## non-crystalline (Al2O3)0.361(SiO2)0.354(ZnO)0.286
ML-r²SCAN results
remark: a learned potential made the glass
static dielectric constant: 7.8

## amorphous Cr69Ta19Bi12 oxide
ML-r²SCAN results
remark: a learned potential made the glass
static dielectric constant: 14.9

## non-crystalline Ge26Te43S31 (at.%)
ML-r²SCAN results
remark: a learned potential made the glass
static dielectric constant: 15.0

## amorphous Al57N41H2 at 3.420 g/cm³
ML-r²SCAN results
remark: a learned potential made the glass
static dielectric constant: 10.3